Estimates for ideal, clean interfaces

We ran ML-estimated r2SCAN+rVV10 on I4/m Nb₄N₅(100)/Cmcm NbB(010) and found that its ideal work of separation (W_sep) is 3.3 J/m2.
When Fm-3m Au(111) on Pnma ZrGe(001) is calculated with ML-estimated r2SCAN+rVV10, the ideal work of separation (W_sep) is 2.3 J/m2.